{"formula": "Sn₉Ge₁₆WO₄₀", "sg": "Cm, #8", "xc": "ML-r²SCAN+U", "vibrational free energy (100 K) [meV/atom]": 63.0}
{"formula": "BiGa2Se4Te2", "sg": "Pc", "xc": "ML-r²SCAN+rVV10", "vibrational free energy (100 K) [meV/atom]": 14.9}